Estimated by a model fitted to DFT

Pna21 BeSiN2(010) on Pm-3m CsCl(110) by ML-r2SCAN+rVV10 -> ideal work of separation (W_sep) 0.51 J m⁻²
Cu(001) bonded to polar orthorhombic hafnia-structured ZrO2(110) by ML-r2SCAN+rVV10 (remark: this method failed a lab check: a work of adhesion's change between two substrates) -> separation work 1.45 J m⁻²
Fd-3m NdPt2(110) on Pm-3m MgPd(110) by ML-r2SCAN+rVV10 -> ideal work of separation (W_sep) 2.61 J m⁻²
Co2FeAl(110) (Fm-3m) on a CaCd2Sb2(0001) (P-3m1) substrate by ML-r2SCAN+rVV10 (remark: this method failed a lab check: work of separation) -> ideal work of separation (W_sep) 1.73 J m⁻²
ThN(111) (Fm-3m) on a Mo2C(101) (Pbcn) substrate by ML-r2SCAN+rVV10 -> ideal work of separation (W_sep) 3.8 J m⁻²
Tl(0001) bonded to NiGe(011) by ML-r2SCAN+rVV10 (remark: this method has passed no lab check, and failed one on pairs that react) -> separation work 1.36 J m⁻²
Pnma PdGe(101) on P-6m2 MoC(11-20) by ML-r2SCAN+rVV10 -> ideal work of separation (W_sep) 2.96 J m⁻²
YIr2(110) (Fd-3m) on a CaZnF4(001) (I4_1/a) substrate by ML-r2SCAN+rVV10 (remark: this method failed a lab check: work of separation) -> ideal work of separation (W_sep) 2.12 J m⁻²
NiSb(10-11) (P6_3/mmc) on a BiS2(10-1) (C2/m) substrate by ML-r2SCAN+rVV10 (remark: this method failed a lab check: work of separation) -> ideal work of separation (W_sep) 1.56 J m⁻²
Re(0001) (P6_3/mmc) on an AgAlTe2(101) (I-42d) substrate by ML-r2SCAN+rVV10 (remark: this method failed a lab check: work of separation) -> ideal work of separation (W_sep) 2.14 J m⁻²
Im-3m Mo(110) on I-42m Cu2ZnGeSe4(101) by ML-r2SCAN+rVV10 (remark: this method failed a lab check: work of separation) -> ideal work of separation (W_sep) 2.83 J m⁻²
BaSnO3(100) (Pm-3m) on a KHoS2(0001) (R-3m) substrate by ML-r2SCAN+rVV10 -> ideal work of separation (W_sep) 0.66 J m⁻²
Nb3Te(100) (Pm-3n) on a NbGa3(112) (I4/mmm) substrate by ML-r2SCAN+rVV10 -> ideal work of separation (W_sep) 3.45 J m⁻²
Ti3Al(10-10) (P6_3/mmc) on a BaNiO3(10-10) (P6_3/mmc) substrate by ML-r2SCAN+rVV10 (remark: this method failed a lab check: work of separation) -> ideal work of separation (W_sep) 5.3 J m⁻²
Os(10-11) (P6_3/mmc) on a SrMg(111) (Pm-3m) substrate by ML-r2SCAN+rVV10 -> ideal work of separation (W_sep) 3.11 J m⁻²
Ir(001) on SrMoO4(112) (scheelite structure) by ML-r2SCAN+rVV10 (remark: this method failed a lab check: a work of adhesion's change between two substrates) -> separation work 0.97 J m⁻²